# Output of a DFT surrogate for real and hypothetical materials (not simulated directly)

Calculations on amorphous Sn₀.₇₅Zr₀.₁₈Zn₀.₀₇O₁.₉₃ with ML-r2SCAN+rVV10 (remark: a learned potential made the glass) yield a mass per unit volume of 6.31 g/cm3.
Calculations on amorphous Hf₀.₆₃Ta₀.₂₁Te₀.₁₆O₂.₁₀₅ with ML-r2SCAN+rVV10 (remark: a learned potential made the glass) yield a mass per unit volume of 8.30 g/cm3.
With ML-r2SCAN+rVV10, we obtain for amorphous Ge29Te39Se26S6 (remark: a learned potential made the glass) a mass per unit volume of 4.78 g/cm3.
Calculations on amorphous Bi₀.₇₅Ca₀.₂₅O₁.₃₇₅ with ML-r2SCAN+rVV10 (remark: a learned potential made the glass) yield a mass per unit volume of 7.23 g/cm3.
Calculations on amorphous Hf79Zr17Al4 oxynitride with 50% N with ML-r2SCAN+rVV10 (remark: a learned potential made the glass) yield a mass per unit volume of 9.12 g/cm3.
With ML-r2SCAN+rVV10, we obtain for amorphous La43Al41Ta16 oxide (remark: a learned potential made the glass) a mass per unit volume of 5.65 g/cm3.
Calculations on amorphous Sb₁₉Se₁₉Si₃₅Te₂₇ with ML-r2SCAN+rVV10 (remark: a learned potential made the glass) yield a mass per unit volume of 4.36 g/cm3.
Calculations on amorphous AlBOxNy (Al:B = 57:43, O:N = 62:38) with ML-r2SCAN+rVV10 (remark: a learned potential made the glass) yield a mass per unit volume of 2.71 g/cm3.
With ML-r2SCAN+rVV10, we obtain for amorphous Ag₄Ge₁₃Sc₂₇Se₅₆ (remark: a learned potential made the glass) a mass per unit volume of 4.59 g/cm3.
With ML-r²SCAN, we obtain for amorphous Ti₈₂Zr₁₈ (remark: a learned potential made the glass) a mass per unit volume of 5.04 g/cm3.
Calculations on amorphous Ta₁₁Te₈₉ with ML-r2SCAN+rVV10 (remark: a learned potential made the glass) yield a mass per unit volume of 5.95 g/cm3.
Calculations on amorphous Ga₁₉Se₂₄Te₁₈W₃₉ with ML-r2SCAN+rVV10 (remark: a learned potential made the glass) yield a mass per unit volume of 9.36 g/cm3.
With ML-r2SCAN+rVV10, we obtain for amorphous Ba₇₈Si₂₂ (remark: a learned potential made the glass) a mass per unit volume of 4.41 g/cm3.
Calculations on amorphous Co₄₁Cr₁₂P₃₉Zr₈ with ML-r²SCAN (remark: a learned potential made the glass) yield a mass per unit volume of 6.58 g/cm3.
With ML-r2SCAN+rVV10, we obtain for amorphous Sb66Ca28B6 oxide (remark: a learned potential made the glass) a mass per unit volume of 4.96 g/cm3.
With ML-r2SCAN+rVV10, we obtain for amorphous Ge31Se39Te30 (remark: a learned potential made the glass) a mass per unit volume of 4.73 g/cm3.
With ML-r2SCAN+rVV10, we obtain for amorphous As94In6 oxide (remark: a learned potential made the glass) a mass per unit volume of 4.18 g/cm3.
Calculations on amorphous Al₆₆C₇Ni₁₇P₁₀ with ML-r²SCAN (remark: a learned potential made the glass) yield a mass per unit volume of 3.73 g/cm3.
Calculations on amorphous In44W20Sn18Ga18 oxide with ML-r2SCAN+rVV10 (remark: a learned potential made the glass) yield a mass per unit volume of 6.59 g/cm3.
Calculations on amorphous B₀.₅₆Mg₀.₂₈La₀.₁₆O₁.₃₆ with ML-r2SCAN+rVV10 (remark: a learned potential made the glass) yield a mass per unit volume of 3.43 g/cm3.
Calculations on amorphous Ge₁₉S₆₃Si₁₈ with ML-r2SCAN+rVV10 (remark: a learned potential made the glass) yield a mass per unit volume of 2.41 g/cm3.
Calculations on amorphous Ta80Mg20 oxide with ML-r2SCAN+rVV10 (remark: a learned potential made the glass) yield a mass per unit volume of 7.20 g/cm3.
Calculations on amorphous AlSiHfOxNy (Al:Si:Hf = 68:16:16, O:N = 59:41) with ML-r2SCAN+rVV10 (remark: a learned potential made the glass) yield a mass per unit volume of 4.46 g/cm3.
With ML-r2SCAN+rVV10, we obtain for amorphous B oxide (remark: a learned potential made the glass) a mass per unit volume of 2.05 g/cm3.